Estimated by a model fitted to DFT

[ML-estimated r2SCAN] litharge-type SnO, diffusing Co interstitials [0]: rate-limiting migration barrier = 0.59 eV
[ML-estimated HSE06] SiC (P63mc), interstitially diffusing P carrying total charge 0, 4H: migration barrier = 1.64 eV
[ML-r2SCAN] ZrO2, B interstitial with charge -1, monoclinic: hopping barrier for long-range diffusion = 1.72 eV
[ML-HSE06] monoclinic HfO2, complex of Cu at a Hf site and a N interstitial: stabilization energy of the pair in Cu_Hf(0) + N_i(+3) → Cu_Hf–N_i(+3) = 2.04 eV
[estimated HSE06] wurtzite GaN (P63mc), 1NN complex of one Sr atom in place of a host Ga atom with the Hf_Ga substitutional defect: association energy for Hf_Ga(+1) + Sr_Ga(-1) → Hf_Ga–Sr_Ga(0) = 0.54 eV
[estimated HSE06] beta-Si3N4, Na_Si substitutional defect with Si at a site normally held by N as its nearest neighbour (remark: shallow levels aren't counted): thermodynamic charge transition level (+2/+1) from the valence band = 1.18 eV
[estimated HSE06] diamond cubic Si (Fd-3m), Zn_Si substitution next to a nitrogen interstitial: charge-conserving binding energy for Zn_Si(-1) + N_i(+1) → Zn_Si–N_i(0) = 1.55 eV
[surrogate HSE06] bixbyite Sc2O3, interstitial Na beside Cl replacing an O atom: energy lowering upon pairing, Cl_O(-1) + Na_i(+1) → Cl_O–Na_i(0) = 0.6 eV
[ML-estimated HSE06] α-BeO, 1NN complex of C substituting for O with Na at a site normally held by Be (remark: shallow levels aren't counted): (+1/0) level measured from the valence band maximum = 3.58 eV
[ML-estimated HSE06] h-BN, Al on B's site next to Li on B's site (remark: shallow levels aren't counted): -1/-2 thermodynamic level (from VBM) = 2.87 eV
[ML-estimated HSE06] zinc-blende BAs, Sr at a B site beside substitutional Mg on the B sublattice: binding energy (positive if they attract) (Mg_B(-1) + Sr_B(-1) → Mg_B–Sr_B(-2)) = -0.27 eV
[ML-estimated HSE06] zircon-type HfSiO4, Mn on Hf's site next to a vacancy of O (remark: shallow levels aren't counted): (-2/-3) level measured from the valence band maximum = 6.43 eV
[ML-estimated HSE06] diamond (C), single Cu interstitial with a single N atom replacing C as its nearest neighbour: association energy for N_C(0) + Cu_i(+1) → N_C–Cu_i(+1) = 1.45 eV
[ML-predicted HSE06] cubic Y2O3 (Ia-3), single Na atom replacing Y paired with a single In atom replacing Y at nearest-neighbour distance: binding energy (positive if they attract) (between neutral defects) = 0.43 eV
[ML-estimated HSE06] β-Ga2O3, complex of indium replacing a gallium atom and selenium at an oxygen site (remark: shallow levels aren't counted): ε(+2/0) above the valence band maximum = 1.43 eV
[ML-predicted HSE06] germanium, Te on Ge's site next to interstitial K: binding energy (positive if they attract) (between neutral defects) = 0.07 eV
[ML-predicted r2SCAN] wurtzite AlN, -2 state of Al-site Ta with an adjacent Al vacancy: diffusion barrier = 2.74 eV
[ML-estimated HSE06] zinc-blende InP, substitutional Li on the In site next to Ge substituting for In: energy gain upon Ge_In(+1) + Li_In(-1) → Ge_In–Li_In(0) = 0.41 eV
[ML-estimated HSE06] wurtzite ZnO (P63mc), Cl on the O site paired with a Li_i interstitial: equilibrium binding energy at mid-gap = -0.43 eV
[estimated HSE06] quartz-type GeO2, Ti on Ge's site next to interstitial N: pair binding energy (Ti_Ge(0) + N_i(-1) → Ti_Ge–N_i(-1)) = 0.6 eV
[ML-predicted HSE06] HfZrO4 (Pc), Al on Hf's site next to Ca on Hf's site, an ordered alloy: binding energy in the neutral charge state = 1.23 eV
[ML-predicted r2SCAN] NiSi, C on Si moving with a neighbouring V_Si, orthorhombic: energy barrier for diffusion (excluding formation) = 1.2 eV
[surrogate HSE06] hexagonal La2O3 (P-3m1), Nb_La-C_i complex (remark: shallow levels aren't counted): +6/+4 charge-state transition energy above the VBM = 2.45 eV